We used a machine-learned model to estimate what the named method would give for every value below; these are not calculations or measurements. Some random noise has been added.

In this work, the pair binding energy (positive = bound) for neutral pair from neutral constituents for the H–Mn complex (H_{Si}–Mnᵢ) in Si-I at the estimated HSE level is 2.9 eV.
For a film of Li(110) on Ta<sub>2</sub>C(0001) with chlorine at an areal density of 3.7 nm^-2 at the interface (remark: this method has passed no lab check, and failed one on pairs that react), the estimated r²SCAN+rVV10 work of separation after relaxation is about 1.95 J m-2.
When the Al2BeV complex in diamond-cubic Ge (Fd-3m) is treated with estimated HSE, the total binding energy (neutral cluster relative to all its separate neutral parts, positive if bound) is 1.44 eV.
Based on estimated HSE, the binding energy (positive if they attract) (between neutral defects) for a substitutional Li dopant paired with Co in an interstitial position in Si is estimated at 2.40 eV.
The short answer is that the estimated HSE Eb for neutral pair from neutral constituents (isolated defects minus complex) for Te on O's site next to interstitial Co in theta-Al2O3 (C2/m) is 0.3 eV.
In the case of the ZrW<sub>2</sub> (relaxed from COD 1540828)/Si(110) interface with a single sulfur atom replacing Si (remark: an idealized interface), the interface segregation energy (referenced to the dopant inside the semiconductor, negative if the best interface site attracts it) from estimated r²SCAN is -3.0 eV.
For the Ru(0001)-on-baddeleyite-structured HfO<sub>2</sub>(001) interface carrying magnesium at a dose of 1.3e15 cm^-2 (remark: not checked against measurements), the interfacial work of separation expected from estimated r²SCAN is about 1.1 J m-2.
With the estimated HSE functional, the binding energy E_b for neutral defects (positive if bound) for the boron interstitial neighboring a substitutional molybdenum atom (B_i–Mo_Ge) in diamond-cubic Ge works out to about 2.6 eV.
Modelling interstitial F next to interstitial Li in hexagonal La2O3 (P-3m1) with estimated HSE, one finds that the pair binding energy (neutral pair from neutral constituents, > 0 is attractive) is about 4.1 eV.
